* CsCeScS$_5$ (cesium cerium scandium sulfide) [Cmcm], (001)-oriented surface, from the bulk band edges: ML-DFT-HSE06 ionization energy 4.4 eV
* GaMo$_4$Te$_4$Se$_4$ [F$\bar{4}$3m], (100)-oriented surface, from the bulk band edges: ML-DFT-r2SCAN ionization energy 5.1 eV
* MgSb$_2$O$_6$ [Pbcn], (110)-oriented surface, from the bulk band edges: ML-DFT-HSE06 ionization energy 9.0 eV
* BaMgZnAs$_2$ (barium magnesium zinc arsenide) [Cmc2$_1$], (010)-oriented surface, from the bulk band edges: ML-DFT-HSE06 ionization energy 3.3 eV
* SrGdMg$_3$GaO$_7$ [P6$_3$mc], (10$\bar{1}$0)-oriented surface, from the bulk band edges: ML-DFT-r2SCAN ionization energy 5.3 eV
* rhombohedral UNa7S6(02-21) [R3, #146], from the bulk band edges: ML-DFT-r2SCAN ionization energy 3.9 eV
* NaH$_{11}$C$_{11}$N$_4$O$_{12}$ [C2/c], (010)-oriented surface, from the bulk band edges: ML-DFT-HSE06 ionization energy 7.1 eV
* Rb2AlF5 [P4/mmm], (100) surface, from the bulk band edges: ML-DFT-r2SCAN ionization energy 6.1 eV
* FePO$_2$F$_2$ [C2/c], (010)-oriented surface, from the bulk band edges: ML-DFT-HSE06 ionization energy 6.5 eV
* Ca$_3$(PO$_4$)$_2$ [R$\bar{3}$m], (01$\bar{1}$2)-oriented surface, from the bulk band edges: ML-DFT-HSE06 ionization energy 7.8 eV
* Ga$_2$SiTe [I$\bar{4}$2d], (101)-oriented surface, from the bulk band edges: ML-r2SCAN+rVV10 ionization energy 4.7 eV
* K$_3$LiV$_2$O$_7$ (potassium lithium vanadium oxide) [C222$_1$], (110)-oriented surface, from the bulk band edges: ML-DFT-HSE06 ionization energy 7.0 eV